Surrogate-model predictions

diamond cubic Si, one O atom in an interstitial position and one Ag atom in place of a host Si atom side by side / ML-HSE06 / binding energy evaluated at the valence band's top 0.64 eV
bixbyite In2O3, Mg replacing an In atom next to a Nb_In substitution / ML-HSE06 / binding energy associated with Mg_In(-1) + Nb_In(+2) → Mg_In–Nb_In(+1) 0.91 eV
Cu2O in Pn-3m, Y on Cu's site next to interstitial vanadium (V, which isn't a vacancy) / ML-predicted hybrid DFT (HSE06) / pairing energy for Fermi energy at the conduction band edge (energy cost of separating the pair) 0.76 eV
α-SnO in P4/nmm, nearest-neighbor pair of a Be atom at an interstitial site and Sb replacing a Sn atom / estimated HSE06 / binding energy, neutral complex from neutral partners -0.31 eV
rutile GeO2, substitutional Al on the Ge site paired with Mo on the Ge sublattice at nearest-neighbour distance / ML-HSE06 / association energy for Al_Ge(-1) + Mo_Ge(+2) → Al_Ge–Mo_Ge(+1) 0.95 eV
zinc-blende AlAs, complex of a phosphorus atom occupying an arsenic site and a H_i interstitial / surrogate HSE06 / binding energy (positive if they attract) (Fermi level at the conduction band's bottom) 0.3 eV
Si2N2O in Cmc21, Ge_Si-Ni_i pair / ML-estimated HSE06 / pair binding energy for a Fermi level at the conduction band's bottom -0.24 eV
cubic GaAs, Br_As substitution paired with a H_i interstitial / ML-predicted HSE06 / binding energy (positive if they attract) (Br_As(+2) + H_i(-1) → Br_As–H_i(+1)) 1.36 eV
α-quartz SiO2 in P3221, 1NN complex of one Lu atom in place of a host Si atom with the Mg_Si substitutional defect / ML-estimated HSE06 / binding energy (positive if they attract) (Fermi level at mid-gap) -0.3 eV
C in Fd-3m, Si on C's site next to interstitial Be / ML-estimated HSE06 / binding energy (Fermi level at mid-gap) -0.11 eV
monoclinic HfO₂, vanadium at an interstitial site adjacent to an In dopant on a Hf site / estimated hybrid DFT (HSE06) / binding energy of the complex (energy released on pairing) for In_Hf⁻ + vanadiumᵢ²⁺ -> (In_Hf–vanadiumᵢ)⁺ 0.84 eV
antiferrodistortive SrTiO3, one Ni atom in an interstitial position as a nearest neighbour of one Hf atom in place of a host Sr atom / estimated HSE06 / pair binding energy (Hf_Sr(+2) + Ni_i(0) → Hf_Sr–Ni_i(+2)) 0.34 eV
4H-SiC, Si interstitial adjacent to substitutional As on the Si site / ML-estimated HSE06 / E_B (neutral) 1.06 eV
HfZrO4 in Pc, substitutional sodium on the hafnium sublattice paired with a Sr_Hf substitution, an ordered alloy / surrogate HSE06 / pair binding energy for a Fermi level at the host's own trapped hole's level 0.52 eV
wurtzite GaN, interstitial Cl next to interstitial H / estimated HSE06 / binding energy for all-neutral constituents 2.08 eV
crystalline InGaZnO4, with Ga and Zn ordered in rows, substitutional As on the O sublattice paired with the Ga vacancy / surrogate HSE06 / binding energy of the complex formed via As_O(+2) + v_Ga(0) → As_O–v_Ga(+2) 6.44 eV
fluorite CaF2, Be_Ca substitution paired with a Ga_Ca substitution / ML-estimated HSE06 / binding energy (positive if they attract) (between neutral defects) 0.58 eV
α-Al2O3, phosphorus at an oxygen site beside a Cl_O substitution / surrogate HSE06 / E_B (neutral) 5.24 eV
MgO in Fm-3m, As on Mg's site next to Na on Mg's site / ML-predicted HSE06 / binding energy evaluated at mid-gap 0.58 eV
zinc-blende GaP, Ge on Ga's site next to O on P's site / ML-estimated HSE06 / equilibrium binding energy at the conduction band's bottom 1.29 eV
wurtzite AlN in P63mc, complex of W replacing an Al atom and a Li interstitial / ML-estimated HSE06 / charge-conserving binding energy for W_Al(0) + Li_i(+1) → W_Al–Li_i(+1) 0.45 eV
hexagonal La2O3 in P-3m1, nearest-neighbour pair of the V_La defect and Te on the O sublattice / ML-estimated HSE06 / binding energy at E_F = the conduction band's bottom 1.27 eV
beta-Si3N4, substitutional Ga on the Si site with the Ti_Si substitutional defect as its nearest neighbour / ML-predicted HSE06 / neutral-state association energy 0.04 eV
cubic InP in F-43m, O_P-Ti_In complex / estimated HSE06 / binding energy (positive if they attract) (O_P(+1) + Ti_In(+1) → O_P–Ti_In(+2)) -0.05 eV
β-Ga2O3, F_O-P_Ga complex / ML-HSE06 / energy gain upon F_O(+1) + P_Ga(0) → F_O–P_Ga(+1) 0.55 eV
2H-MoS2 in P63/mmc, Sr_Mo substitution beside N substituting for S / ML-HSE06 / pair binding energy (N_S(-1) + Sr_Mo(0) → N_S–Sr_Mo(-1)) 0.91 eV
monoclinic ZrO2 in P21/c, one N atom in an interstitial position and the F_O substitutional defect side by side / estimated HSE06 / binding energy (positive if they attract) (F_O(+1) + N_i(-2) → F_O–N_i(-1)) 0.85 eV
wurtzite BeO, Cl on O's site next to La on Be's site / estimated HSE06 / charge-neutral pair binding energy 3.26 eV
rutile SnO2, substitutional Lu on the Sn sublattice paired with a H_i interstitial / ML-predicted HSE06 / binding energy with pair and constituents neutral 2.94 eV
BN in F-43m, Fe_i defect as a nearest neighbour of Sn on the B sublattice / ML-estimated HSE06 / binding energy (positive if they attract) (Sn_B(-1) + Fe_i(0) → Sn_B–Fe_i(-1)) 1.67 eV
zinc-blende ZnTe, single Be interstitial with Y substituting for Zn as its nearest neighbour / ML-estimated HSE06 / energy gain upon Y_Zn(+1) + Be_i(0) → Y_Zn–Be_i(+1) 0.37 eV
alpha-Ge, nearest-neighbour pair of an extra F atom between lattice sites and one Sn atom in place of a host Ge atom / surrogate HSE06 / pair binding energy for a Fermi level at mid-gap -0.01 eV